Approximate values from a learned model for real and hypothetical materials (not first-principles results).

monoclinic Pa2Sc6C7 (40-1) surface (space group C2/m, #12) | ML-DFT-r2SCAN | workfunction 3.12 eV